Estimates for ideal, clean interfaces

ML-predicted r2SCAN+rVV10 gives Pm-3m Cu3Au(100) on I4/mmm Gd2BiO2(001) a work of separation of 2.68 J/m².
ML-predicted r2SCAN+rVV10 gives Ba$_2$TiO$_4$(010) grown on tetragonal BaTiO$_3$(100) a work of separation of 1.24 J/m².
ML-predicted r2SCAN+rVV10 predicts that ZrSi(001) grown on Mo$_3$Si(100) has a work of separation of 4.22 J/m².
ML-predicted r2SCAN+rVV10 predicts that NiAl(110) bonded to N-terminated MoN(11$\bar{2}$0) (remark: this method has passed no lab check, and failed one on pairs that react) has a work of separation of 1.63 J/m².
ML-predicted r2SCAN+rVV10 gives Fd-3m C(100) on P63/mmc BN(0001) a work of separation of 0.59 J/m².
ML-predicted r2SCAN+rVV10 gives Cr$_2$AlC(0001) grown on YAg(111) a work of separation of 3.04 J/m².
ML-predicted r2SCAN+rVV10 predicts that Zn(0001) grown on TiIr$_3$(111) has a work of separation of 3.11 J/m².
ML-predicted r2SCAN+rVV10 gives Ti(0001) grown on Rb$_2$O(100) (remark: this method failed a lab check: work of separation) a work of separation of 0.46 J/m².
ML-predicted r2SCAN+rVV10 gives Fm-3m NdSb(100) on I-42d AgAlTe2(110) (remark: this method failed a lab check: work of separation) a work of separation of 0.65 J/m².
ML-predicted r2SCAN+rVV10 gives Nb$_5$B$_6$(010) grown on HfO$_2$(010) (Pbca) (remark: this method failed a lab check: work of separation) a work of separation of 2.9 J/m².
ML-predicted r2SCAN+rVV10 gives CsN$_3$(100) grown on hexagonal ZnS(10$\bar{1}$0) [4H polytype] a work of separation of 0.5 J/m².
ML-predicted r2SCAN+rVV10 predicts that Ce(111) bonded to HfSi(111) (remark: this method has passed no lab check, and failed one on pairs that react) has a work of separation of 2.75 J/m².
ML-predicted r2SCAN+rVV10 predicts that hexagonal MoS$_2$(0001) grown on Si$_3$Ge(110) [diamond structure (100)] has a work of separation of 0.38 J/m².
ML-predicted r2SCAN+rVV10 predicts that Pt$_3$Sn(111) bonded to B-terminated YB$_2$(0001) (remark: this method has passed no lab check, and failed one on pairs that react) has a work of separation of 4.01 J/m².
ML-predicted r2SCAN+rVV10 predicts that P63/mmc Ta3AlC2(0001) on P-3m1 TiSe2(0001) has a work of separation of 2.2 J/m².
ML-predicted r2SCAN+rVV10 gives Fm-3m PtSn2(111) on Fm-3m Pt(100) a work of separation of 2.93 J/m².
ML-predicted r2SCAN+rVV10 predicts that Fm-3m Li2Te(111) on R-3m MgAl2Se4(0001) has a work of separation of 0.22 J/m².
ML-predicted r2SCAN+rVV10 predicts that P63/mmc Sr(10-10) on I4/mmm La2O2Te(101) (remark: this method failed a lab check: work of separation) has a work of separation of 1 J/m².
ML-predicted r2SCAN+rVV10 predicts that SrS(100) grown on Cu$_2$ZnGeTe$_4$(001) has a work of separation of 0.7 J/m².
ML-predicted r2SCAN+rVV10 gives Al(100) grown on Ru$_5$Si$_3$(100) a work of separation of 4.11 J/m².
ML-predicted r2SCAN+rVV10 gives V$_5$Si$_3$(100) grown on LaSn$_3$(100) a work of separation of 3.33 J/m².
ML-predicted r2SCAN+rVV10 gives Fd-3m LuIr2(111) on P63/mmc Mg(0001) a work of separation of 3.53 J/m².
ML-predicted r2SCAN+rVV10 gives α-W(110) grown on As(0001) a work of separation of 2.28 J/m².
ML-predicted r2SCAN+rVV10 predicts that Zr$_3$Si(100) grown on TbMg(110) has a work of separation of 2.23 J/m².
ML-predicted r2SCAN+rVV10 gives Pb(001) bonded to N-terminated Ta$_2$N(0001) (remark: this method has passed no lab check, and failed one on pairs that react) a work of separation of 0.8 J/m².
ML-predicted r2SCAN+rVV10 gives TeO$_2$(110) grown on Nd$_2$O$_2$S(0001) a work of separation of 0.89 J/m².
ML-predicted r2SCAN+rVV10 gives WS$_2$(0001) grown on K$_2$SiF$_6$(111) a work of separation of 0.22 J/m².
ML-predicted r2SCAN+rVV10 gives ThRh$_3$(100) grown on MgCu$_2$(111) a work of separation of 3.89 J/m².
ML-predicted r2SCAN+rVV10 predicts that Ag$_3$Sn(001) grown on CuAl(10$\bar{1}$) has a work of separation of 1.91 J/m².
ML-predicted r2SCAN+rVV10 gives DyH$_2$(111) grown on Pd$_3$Sn(111) a work of separation of 2.33 J/m².
ML-predicted r2SCAN+rVV10 predicts that Li(110) bonded to VC(001) (remark: this method has passed no lab check, and failed one on pairs that react) has a work of separation of 2.02 J/m².
ML-predicted r2SCAN+rVV10 gives Ta(110) bonded to YTaO$_4$($\bar{1}$11) (remark: this method failed a lab check: a work of adhesion's change between two substrates) a work of separation of 1.97 J/m².